Calculated results with some random noise added

Calculations on P on N's site next to S on N's site in wurtzite GaN (space group P63mc) with approximate hybrid DFT (HSE06) yield an Eb (energy released on pairing) for neutral pair from neutral constituents of -0.26 eV.

Calculations on a substitutional nitrogen impurity at the oxygen site neighboring a substitutional sulfur impurity at the oxygen site in quartz (silicon(IV) oxide) (space group P3_221) with approximate hybrid DFT (HSE06) yield an Eb (energy released on pairing) for (N_O–S_O)¹⁻ from N_O¹⁻ + S_O⁰ of -0.03 eV.

With approximate hybrid DFT (HSE06), we obtain for a vacancy of Hf next to interstitial H in HfO2 (space group Pca21) (remark: v_Hf can rearrange into a lower defect) an Eb (energy released on pairing) for (V_Hf–H_i)¹⁻ from V_Hf²⁻ + H_i¹⁺ of 1.59 eV.

Calculations on P on Si's site next to a vacancy of Si in 4H-SiC (space group P63mc) with approximate hybrid DFT (HSE06) (remark: P_Si–v_Si can rearrange into a lower defect; v_Si can rearrange into a lower defect) yield an Eb (energy released on pairing) for neutral pair from neutral constituents of 2.44 eV.

Calculations on a substitutional aluminum impurity at the zirconium site neighboring a substitutional yttrium impurity at the zirconium site in hafnium zirconate (space group Pc) (ordered alloy) with approximate hybrid DFT (HSE06) yield an Eb (energy released on pairing) for (Al_Zr–Y_Zr)²⁻ from Al_Zr¹⁻ + Y_Zr¹⁻ of 0.17 eV.

Calculations on a substitutional arsenic atom neighboring interstitial nitrogen in diamond cubic elemental silicon (space group Fd-3m) with approximate hybrid DFT (HSE06) yield an Eb (energy released on pairing) for EF = Ev + Eg/2 of 0.22 eV.